Estimated by a model fitted to DFT

Task: estimate the ML-predicted r2SCAN+rVV10 result for tetragonal LaOF(101) covered by perovskite Ti₃AlC(100) (remark: this method failed a lab check: work of separation).
Answer: work of separation per unit area 1.27 J/m^2